Estimates from a network trained on simulations for known or invented materials

At the ML-r²SCAN level, a film of Ca<sub>2</sub>In on CdSe(10-10) shows an areal energy density of the interface of -2.42 J m⁻².
According to ML-r²SCAN, HfMg2Ga3Sn4Au7 in I4mm has a plasma frequency of 5.19 eV.
At the ML-r2SCAN+rVV10 level, amorphous Hf59La23Zr18 oxide (remark: a learned potential made the glass) shows a Young's modulus E of 125 GPa.
According to ML-HSEsol, AlAgNa2As2 in Ibam, No. 72 has a high-frequency dielectric constant of 8.5.
At the ML-r²SCAN level, the amorphous SiO<sub>2</sub>/HfO<sub>2</sub> interface with 10.9×10¹⁴ cations per cm² (50% Ba, 50% V) added as an oxide layer (remark: a learned potential made the glass; this method failed a lab check; the HfO2 is largely crystalline) shows a change in threshold voltage of -0.775 V.
At the ML-r2SCAN+rVV10 level, C<sub>7</sub>H<sub>8</sub>N<sub>6</sub>Se<sub>2</sub>S in P-1 shows an electron effective mass of 4.5 m_0.
According to ML-RPBE, the (130) surface of SrIrO3 in Cmcm has a RPBE ΔE<sub>ads</sub>(*O) of 0.92 eV.
According to ML-HSE06, Na8Hf3H2O11 in P21 has a high-frequency dielectric constant of 2.87.
According to ML-r²SCAN, Ru<sub>2</sub>Pt<sub>8</sub>P in P4/mmm has a plasma frequency of 4.03 eV.
At the ML-r2SCAN+rVV10 with HSE06 band edges level, monolayer WSSe (Se side down) on AuIn2(111) (remark: this method failed a lab check) shows an n-type Schottky barrier of 0.87 eV.
At the ML-r2SCAN+rVV10 level, Ag<sub>3</sub>SnCl<sub>8</sub> in C222 shows an E<sub>form</sub> of -0.84 eV/atom.
According to ML-r2SCAN+rVV10, trigonal Sc<sub>2</sub>C(0001) grown on α-ThSiO<sub>4</sub>(100) (remark: this method failed a lab check) has a work of separation of 1.69 J m⁻².
At the ML-r2SCAN with HSE06 band edges level, a N<sub>O</sub> center in lanthanum oxide (La<sub>2</sub>O<sub>3</sub>) in P-3m1 (in the growth that favours it most) (remark: further charges may be stable) shows an energy of defect formation with the Fermi level at the gap centre of 0.97 eV.
At the ML-HSE06 on a learned potential's paths level, interstitial Cu (Cu<sub>i</sub>) diffusion in copper aluminum oxide (CuAlO<sub>2</sub>) in R-3m (ion charge: 1, path: the easiest) shows an activation barrier for hopping of 0.20 eV.
At the ML-r²SCAN level, a neutral O vacancy in SrMgMnO4 in I4mm (O-rich) shows a formation energy of 2.59 eV.
According to ML-RPBE, ScZrC<sub>2</sub>(10-14) surface in R-3m has a DFT-RPBE OH adsorption energy of -1.05 eV.
According to ML-r²SCAN, the (010) surface of C5H11N3S in P21/c has an E<sub>vac</sub> − E<sub>VBM</sub> of 5.10 eV.
At the ML-HSE06 level, a Va<sub>Ta</sub> center in lanthanum tantalate (LaTaO<sub>4</sub>) in P2/c (remark: further charges may be stable) shows a (0/-) level relative to the valence band maximum of 2.13 eV.
At the ML-r2SCAN with hybrid band edges level, an a-La<sub>0.5</sub>Si<sub>0.5</sub>O<sub>1.5</sub>N<sub>0.17</sub> gate dielectric on GaN (remark: a learned potential made the glass; this method failed a lab check) shows an electron injection barrier of 2.53 eV.
According to ML-PBEsol, Ho<sub>6</sub>Cr<sub>10</sub>Sn<sub>15</sub>Mo<sub>17</sub> in Ibam has a room-temperature resistivity of 185 uOhm cm.
According to ML-HSE06 + SOC, AlAs0.8125P0.1875/AlAs0.125P0.875 on GaAs(001) (remark: this method failed a lab check) has a conduction band offset E<sub>c</sub>(AlAs<sub>0.125</sub>P<sub>0.875</sub>) − E<sub>c</sub>(AlAs<sub>0.8125</sub>P<sub>0.1875</sub>) of -0.31 eV.
According to ML-r²SCAN, a film of Ti<sub>3</sub>Au on ZnTe(110) has an areal energy density of the interface of 0.66 J m⁻².
According to ML-r²SCAN, dilute-limit Ti incorporation in platinum (Pt) has an impurity solution energy relative to its pure element of -4.15 eV.
At the ML-r2SCAN with HSE06 band edges level, a Mn<sub>Ga</sub> center in ordered Ga<sub>0.5</sub>Al<sub>0.5</sub>N in I-42d (remark: further charges may be stable) shows a (0/-) level relative to the valence band maximum of 2.34 eV.
At the ML-PBEsol level, La<sub>3</sub>GeSe<sub>2</sub> in Immm shows a room-temperature resistivity of 23.6 uOhm cm.
According to ML-r²SCAN, Pt3In on ZnSe(110) has an areal energy density of the interface of 0.93 J m⁻².
According to ML-r²SCAN, Nb<sub>3</sub>Co<sub>4</sub>Zn(103) surface in P4/mmm has a surface energy per unit area of 2.54 J m⁻².
At the ML-HSE06 level, Yb2Ge2O7 in Fd-3m shows a high-frequency dielectric constant of 3.88.
According to ML-r²SCAN, ordered Zn<sub>0.75</sub>Hg<sub>0.25</sub>S in P-4m2 has a compression modulus of 73 GPa.
According to ML-r2SCAN+rVV10, a-Ta<sub>18.3</sub>Si<sub>5.6</sub>La<sub>4.7</sub>Hf<sub>2.5</sub>O<sub>68.9</sub> (remark: a learned potential made the glass) has a density of 6.70 g/cm^3.
At the ML-r²SCAN level, Rh<sub>4</sub>MnAl in C2/m shows a plasma frequency of 2.92 eV.
At the ML-r2SCAN+rVV10 level, a-In<sub>11.8</sub>Sn<sub>10.2</sub>Sc<sub>10.2</sub>Zn<sub>7.1</sub>O<sub>60.6</sub> (remark: a learned potential made the glass) shows a density of 5.91 g/cm^3.